formula & space group & functional & remark & result \\
\hline
bilayer Li2Pt(OH)6 & - & ML-r2SCAN+rVV10 & this method failed a lab check & work of separation 0.72 J/m² \\
Mg (10$\bar{1}$0)–1L-MoSe$_2$ interface & - & ML-r2SCAN+rVV10 & - & unrelaxed work of adhesion 0.5 J/m² \\
I41/amd YSi2(103) on Pm-3m NbIr3(100) & - & ML-r2SCAN+rVV10 & this method failed a lab check & work of separation 5.2 J/m² \\
La21Lu7Ga3O46 & R-3 & ML-r²SCAN & - & ΔE$_f$ -3.6 eV atom⁻¹ \\